Values estimated by a neural network for real and hypothetical materials.

interface of In<sub>0.875</sub>Al<sub>0.125</sub>As<sub>0.375</sub>P<sub>0.625</sub> with Al<sub>0.3125</sub>In<sub>0.6875</sub>As, (110) orientation, at the in-plane lattice constant of ZnSe<sub>0.8125</sub>Te<sub>0.1875</sub>; ML-HSE06 + spin-orbit coupling (remark: this method failed a lab check); hole barrier from the first layer into the second: -0.23 eV
(100)-oriented Hg<sub>2</sub>SeS<sub>2</sub>Br<sub>2</sub> surface in P2<sub>1</sub>/c, no. 14, from the bulk band edges; ML-r²SCAN+rVV10; ionization potential: 6.37 eV
melt-quenched amorphous 47.4PbO–47.4SiO<sub>2</sub>–5.3Nb<sub>2</sub>O<sub>5</sub> (mol%); ML-r²SCAN+rVV10 (remark: a learned potential made the glass); Young's modulus: 43.6 GPa
Pt<sub>3</sub>Zn<sub>2</sub>GeSi<sub>3</sub> in Imm2, no. 44; ML-DFT (r2SCAN); formation energy: -0.45 eV per atom
amorphous As42S52Se6; ML-hybrid DFT (HSE06) (remark: a learned potential made the glass); estimated gap without tail states: 2.56 eV
Y<sub>5</sub>Te<sub>2</sub>Se<sub>12</sub> in C2/m, no. 12, tellurium–yttrium anti-site defect pair, charge: 0; ML-DFT (r2SCAN); energy to exchange two nearby atoms: 1.45 eV
film of SrF<sub>2</sub>(110) on Bi<sub>2</sub>In<sub>4</sub>S<sub>9</sub>(001); ML-r²SCAN+rVV10 (remark: this method failed a lab check); work of separation: 0.57 J/m²
melt-quenched amorphous Ge<sub>27</sub>As<sub>29</sub>S<sub>44</sub>; ML-r²SCAN+D3 (remark: a learned potential made the glass); formation energy: -0.11 eV/atom
Ti<sub>3</sub>TeO<sub>8</sub> in P1, no. 1; ML-hybrid DFT (HSE06); estimated band gap: 3.52 eV
BaCdAsH in P4/nmm, no. 129; ML-DFT (r2SCAN); electronic permittivity by r2SCAN: 8.7
Fm-3m Mg2Ge(111) on P-62m Pd2Si(11-21); ML-r²SCAN+rVV10 (remark: this method failed a lab check); work of separation: 1.68 J/m²
Ca(HSO<sub>4</sub>)<sub>2</sub> in P-1, no. 2; ML-r²SCAN+rVV10; bulk modulus: 34.3 GPa